Compound & Symmetry & Case & Functional & Result \\
\hline
FeLaKCl$_6$ & C2 & - & ML-r2SCAN+U+rVV10 & mean electron effective mass 29 electron masses \\
Cs6K2TeAs2 & Pbcn & (110) surface & ML-r2SCAN+rVV10 & ionization potential 1.70 eV \\